Estimates for ideal, clean interfaces

surrogate r2SCAN+rVV10 predicts that orthorhombic Nb$_{2}$B$_{3}$(010)/monoclinic LuNbO$_{4}$(110) (remark: this method failed a lab check: work of separation) has a work of separation W$_{sep}$ of 1.45 J/m².
surrogate r2SCAN+rVV10 gives hexagonal Hf(0001)/B$_{27}$-TiB(101) a work of separation W$_{sep}$ of 4.97 J/m².
surrogate r2SCAN+rVV10 predicts that face-centered cubic Ag(111)/4H-CdBr$_{2}$(0001) (remark: this method failed a lab check: work of separation) has a work of separation W$_{sep}$ of 0.37 J/m².
surrogate r2SCAN+rVV10 gives cubic ZrRh$_{3}$(111)/cubic SrCl$_{2}$(111) (remark: this method failed a lab check: work of separation) a work of separation W$_{sep}$ of 0.77 J/m².
surrogate r2SCAN+rVV10 predicts that Pb(111) on Ta2C(01−12) (anti-CdI2 structure) (remark: this method has passed no lab check, and failed one on pairs that react) has a work of separation W$_{sep}$ of 2.3 J/m².
surrogate r2SCAN+rVV10 gives rock-salt PaAs(100)/hexagonal Zr$_{5}$Ge$_{3}$(10$\bar{1}$0) a work of separation W$_{sep}$ of 2.86 J/m².
surrogate r2SCAN+rVV10 predicts that cubic Rb$_{2}$Te(111)/rhombohedral CdCl$_{2}$(0001) has a work of separation W$_{sep}$ of 0.18 J/m².
surrogate r2SCAN+rVV10 predicts that tetragonal MnF$_{2}$(100)/cubic ErAuSn(110) has a work of separation W$_{sep}$ of 1.63 J/m².
surrogate r2SCAN+rVV10 gives I4/mmm Dy2O2Te(103) on I-42d AgAlS2(101) a work of separation W$_{sep}$ of 0.83 J/m².
surrogate r2SCAN+rVV10 gives γ-AgI(110)/cubic RbGeI$_{3}$(110) a work of separation W$_{sep}$ of 0.2 J/m².
surrogate r2SCAN+rVV10 predicts that Ag(111) on a Sb$_{2}$O$_{3}$(100) substrate (remark: this method failed a lab check: a work of adhesion's change between two substrates) has a work of separation W$_{sep}$ of 0.34 J/m².
surrogate r2SCAN+rVV10 predicts that cubic RuAl(100)/hexagonal AlN(11$\bar{2}$0) (remark: this method failed a lab check: work of separation) has a work of separation W$_{sep}$ of 2.99 J/m².
surrogate r2SCAN+rVV10 predicts that AlB2-type YSi$_{2}$(10$\bar{1}$1)/orthorhombic YGe(111) has a work of separation W$_{sep}$ of 1.61 J/m².
surrogate r2SCAN+rVV10 predicts that cubic CrN(100)/spinel Co$_{3}$O$_{4}$(100) has a work of separation W$_{sep}$ of 2.27 J/m².
surrogate r2SCAN+rVV10 predicts that P6/mmm NbAu2(10-10) on Cmcm BaZnOS(010) (remark: this method failed a lab check: work of separation) has a work of separation W$_{sep}$ of 1.37 J/m².
surrogate r2SCAN+rVV10 predicts that delafossite PtCoO$_{2}$(0001)/rhombohedral Ni$_{3}$S$_{2}$(10$\bar{1}$1) has a work of separation W$_{sep}$ of 3.69 J/m².